The following values are all machine-learning estimates of the named functional's results, rather than calculations or measurements. Some random noise has been added.

The table lists the surrogate HSE06 interstitial detachment energy (cost of moving the added interstitial far from the cluster, all species neutral) for the Se2V complex in Si (Fd-3m) with the Ni_i defect attached as 2.4 eV.
Entry for one Na atom in an interstitial position and H on the O sublattice on neighbouring sites in hexagonal La2O3: surrogate HSE06 binding energy (separated minus paired, all defects neutral) = 2.7 eV.
The surrogate HSE06 value of the neutral-pair binding energy for the Ti-on-W substitution and Ag at an interstitial site in adjacent positions in the bulk 2H-WS2 lattice is about 1.5 eV.
System: a complex of a single F atom replacing N and Al at an interstitial site at nearest-neighbour separation in GaN; functional: surrogate HSE06; binding energy (drop in energy from two distant neutral defects to one neutral pair): about 0.02 eV.
The defect-pair binding energy (all species neutral, positive for attraction) for an interstitial Zn atom and Br substituting for O in adjacent positions in the α-Al2O3 lattice, according to surrogate HSE06, is -1.3 eV.
Question: For the defect in Si (Fd-3m) made by adding a single Ta interstitial to a cluster of two S substituted next to a vacancy (remark: all defects neutral), what is the binding energy of the added interstitial in surrogate HSE06? Answer: about 2.56 eV.
The surrogate HSE06 result for the binding energy (neutral pair relative to its separate neutral parts, positive if bound) of Sr on the Mo sublattice and an extra Cl atom between lattice sites in adjacent positions in the bulk 2H-MoS2 lattice is about 1.28 eV.
The surrogate r2SCAN functional places the relaxed work of separation (impurity left on the energetically preferred surface) for the Ru(0001)/fluorite-type CdF2(111) boundary decorated with an amount of H equivalent to 2/3 ML (remark: not checked against measurements) at 0.5 J/m2.
Using surrogate HSE06, we find that the binding energy (cost of moving the two defects far apart, all species neutral) for a pair of adjacent defects in SiGe, ordered as zinc blende (the real alloy is random) comprising Au on the Ge sublattice and the V_Ge defect is 1.3 eV.
The entry for an extra W atom between lattice sites at the interface that Si(110) forms with Gd3Si5 (remark: an idealized interface) records the surrogate r2SCAN segregation energy (best interface site versus semiconductor bulk, negative values favour pile-up) as -3.0 eV.
As for the nearest-neighbour pair of a vacant O site and Cl occupying one O site in In2O3, the pair binding energy (energy of the isolated neutral defects minus that of the neutral pair) with surrogate HSE06 comes out at -0.7 eV.
According to surrogate HSE06, the pairwise binding energy for substitutional Nb on the In site in the first coordination shell of the C_Ga substitutional defect in In0.5Ga0.5As, with In and Ga in alternate (001) planes (the real alloy is mostly random) (remark: all defects neutral) equals 0.61 eV.
Property: incremental binding energy (separate cluster and interstitial minus the combined complex, all neutral); system: a cluster of four Zn substituted next to a vacancy in germanium with one Cr atom in an interstitial position attached; surrogate HSE06 value: 1.85 eV.
This section concerns WO3(010) (monoclinic tungsten trioxide structure) coated with Rh(111), with B at a coverage of 1/2 ML at the boundary (remark: this method failed a lab check: a work of adhesion's change between two substrates), whose interfacial work of separation in surrogate r2SCAN+rVV10 is 1.5 J/m².
